Machine-learning estimates for possibly hypothetical materials (not first-principles results)

(CH4)2HPO3·H2O (P21/c) was studied in ML-r2SCAN+rVV10, where its average electron effective mass equals 0.83 m_0.
Within ML-DFT (r2SCAN), ordered Ca0.8Sr0.2O (I4/m, no. 87) is found to have an average electron effective mass of 0.59 m_0.
Within ML-r2SCAN+U, PdCrWO6 (P-31c, no. 163) is found to have an average electron effective mass of 1.98 m_0.
Cd5Te4Se (P3m1) was studied in ML-r2SCAN+rVV10, where its average electron effective mass equals 0.113 m_0.